# Output of a DFT surrogate for real and hypothetical materials (not simulated directly)

[ML-r2SCAN+rVV10] Sr4TiSiO8 (space group P21/m): shear modulus G = 45.7 GPa
[ML-r2SCAN with HSE06 band edges] InAlP2 (001)–Yb3Si5 interface (remark: this method failed a lab check): Schottky barrier to the conduction band = 0.77 eV